Within ML-DFT (r2SCAN), the a-SiO<sub>2</sub>/a-HfO<sub>2</sub> interface with Dy–Mo oxide interlayer (cation ratio 75:25) (remark: a learned potential made the glass; this method failed a lab check; the HfO2 is largely crystalline) is found to have a threshold voltage shift of -0.290 V.

Within ML-DFT (r2SCAN), the a-SiO<sub>2</sub>/a-HfO<sub>2</sub> interface with B–Lu oxide interlayer (cation ratio 75:25) (remark: a learned potential made the glass; this method failed a lab check; the HfO2 is largely crystalline) is found to have a threshold voltage shift of -0.185 V.

Within ML-DFT (r2SCAN), the a-SiO<sub>2</sub>/a-HfO<sub>2</sub> interface with Te–V oxide interlayer (cation ratio 50:50) (remark: a learned potential made the glass; this method failed a lab check; the HfO2 is largely crystalline) is found to have a threshold voltage shift of -0.665 V.

amorphous SiO2/HfO2 with an oxide layer of 50% La and 50% Ca was studied in ML-DFT (r2SCAN) (remark: a learned potential made the glass; this method failed a lab check; the HfO2 is largely crystalline), where its threshold voltage shift equals -0.800 V.

the a-SiO<sub>2</sub>/a-HfO<sub>2</sub> interface with Rb–Mg oxide interlayer (cation ratio 50:50) was studied in ML-DFT (r2SCAN) (remark: a learned potential made the glass; this method failed a lab check; the HfO2 is largely crystalline), where its threshold voltage shift equals -1.316 V.

the a-SiO<sub>2</sub>/a-HfO<sub>2</sub> interface with Ca–Gd oxide interlayer (cation ratio 50:50) was studied in ML-DFT (r2SCAN) (remark: a learned potential made the glass; this method failed a lab check; the HfO2 is largely crystalline), where its threshold voltage shift equals -0.694 V.

Within ML-DFT (r2SCAN), the a-SiO<sub>2</sub>/a-HfO<sub>2</sub> interface with Li–Rb oxide interlayer (cation ratio 50:50) (remark: a learned potential made the glass; this method failed a lab check; the HfO2 is largely crystalline) is found to have a threshold voltage shift of -1.609 V.

Within ML-DFT (r2SCAN), the a-SiO<sub>2</sub>/a-HfO<sub>2</sub> interface with Ca–Ga oxide interlayer (cation ratio 75:25) (remark: a learned potential made the glass; this method failed a lab check; the HfO2 is largely crystalline) is found to have a threshold voltage shift of -0.661 V.

amorphous SiO2/HfO2 with an oxide layer of 50% Ag and 50% Nd was studied in ML-DFT (r2SCAN) (remark: a learned potential made the glass; this method failed a lab check; the HfO2 is largely crystalline), where its threshold voltage shift equals -0.855 V.

the a-SiO<sub>2</sub>/a-HfO<sub>2</sub> interface with Ti–La oxide interlayer (cation ratio 50:50) was studied in ML-DFT (r2SCAN) (remark: a learned potential made the glass; this method failed a lab check; the HfO2 is largely crystalline), where its threshold voltage shift equals -0.350 V.

the a-SiO<sub>2</sub>/a-HfO<sub>2</sub> interface with In–V oxide interlayer (cation ratio 75:25) was studied in ML-DFT (r2SCAN) (remark: a learned potential made the glass; this method failed a lab check; the HfO2 is largely crystalline), where its threshold voltage shift equals -0.130 V.

the a-SiO<sub>2</sub>/a-HfO<sub>2</sub> interface with Gd–Te oxide interlayer (cation ratio 75:25) was studied in ML-DFT (r2SCAN) (remark: a learned potential made the glass; this method failed a lab check; the HfO2 is largely crystalline), where its threshold voltage shift equals -0.466 V.

the a-SiO<sub>2</sub>/a-HfO<sub>2</sub> interface with Ba–Al oxide interlayer (cation ratio 75:25) was studied in ML-DFT (r2SCAN) (remark: a learned potential made the glass; this method failed a lab check; the HfO2 is largely crystalline), where its threshold voltage shift equals -1.076 V.

PbO_x-inserted amorphous SiO<sub>2</sub>/HfO<sub>2</sub> was studied in ML-DFT (r2SCAN) (remark: a learned potential made the glass; this method failed a lab check; the HfO2 is largely crystalline), where its threshold voltage shift equals -0.914 V.

Within ML-DFT (r2SCAN), the a-SiO<sub>2</sub>/a-HfO<sub>2</sub> interface with Pb–Ti oxide interlayer (cation ratio 75:25) (remark: a learned potential made the glass; this method failed a lab check; the HfO2 is largely crystalline) is found to have a threshold voltage shift of -0.736 V.

Within ML-DFT (r2SCAN), the a-SiO<sub>2</sub>/a-HfO<sub>2</sub> interface with Ta–Tl oxide interlayer (cation ratio 50:50) (remark: a learned potential made the glass; this method failed a lab check; the HfO2 is largely crystalline) is found to have a threshold voltage shift of -0.667 V.